Q: What does ML-r2SCAN+rVV10 give for InGaAl2O6 (C2/c) (remark: without LO-TO splitting)?
A: The highest Γ-point phonon frequency is 873 cm-1.

Q: What does ML-r²SCAN give for Al7Zn2Rh2 (C2/m)?
A: The E_f is -0.47 eV/atom.